Surrogate-model predictions

ML-predicted r2SCAN+rVV10 gives P63/mmc Ti2GaN(0001) on P-3m1 Hf2N2S(0001) (remark: this method failed a lab check: work of separation) a work of separation of 3.48 J/m².